Machine-learning estimates, not calculations

crystal	method	remark	work of separation [J/m²]
Ba(110) on HfO2(−111) (baddeleyite structure)	ML-estimated r2SCAN+rVV10	this method failed a lab check: a work of adhesion's change between two substrates	0.94
rhombohedral Ni₃Se₂(011̄2)/orthorhombic RuAs₂(001) stack	ML-estimated r2SCAN+rVV10	this method failed a lab check: work of separation	1.24
orthorhombic PtGe(001)/NaCl-type ThSe(100) stack	ML-estimated r2SCAN+rVV10	-	1.91
tetragonal CuMnAs(100)/wurtzite-derived Mg₂PN₃(100) stack	ML-estimated r2SCAN+rVV10	this method failed a lab check: work of separation	1.16
rhombohedral Y₂C(101̄4)/L12 NbRh₃(110) stack	ML-estimated r2SCAN+rVV10	-	3.96
mullite-type Bi₂Al₄O₉(001)/rock-salt TbN(100) stack	ML-estimated r2SCAN+rVV10	-	0.98
MoN(101̄0) (δ-MoN structure) covered by Zr(0001)	ML-estimated r2SCAN+rVV10	this method has passed no lab check, and failed one on pairs that react	4.18
Pm-3m LuMg(111) on Fm-3m Al(111)	ML-estimated r2SCAN+rVV10	-	2.22
Pm-3n V3Si(110) on P4/mmm TiAl(110)	ML-estimated r2SCAN+rVV10	-	3.84
hexagonal LaGa₂(101̄1)/hexagonal NiSb(101̄1) stack	ML-estimated r2SCAN+rVV10	-	2.24
NbSi₂(112̄1) (C40 structure) covered by Rh(111)	ML-estimated r2SCAN+rVV10	this method has passed no lab check, and failed one on pairs that react	5.21
rhombohedral Y₂C(0001)/hexagonal Ta₅N₆(0001) stack	ML-estimated r2SCAN+rVV10	-	1.95